Learned estimates of DFT results for materials that may not exist.

With ML-r2SCAN+rVV10, we obtain for La2Si2O7 (001)/AlN (0001)B, coincidence cell 2 (remark: this method failed a lab check) a work of separation per unit area of 2.62 J/m^2. Calculations on oxygen substituting for phosphorus in BaSrTe3P8 [P2_1/m] (in the growth environment that most promotes this defect) with ML-r2SCAN with HSE06 band edges (remark: further charges may be stable) yield a defect formation energy at mid-gap of 2.08 eV.